A fitted model's guesses for real and hypothetical materials.

Q: What does ML-r²SCAN+rVV10 with HSE06 band edges give for Ti2O(10-10) on top of cubic C(110) (remark: this method failed a lab check)?
A: The n-type Schottky barrier height is 4.33 eV.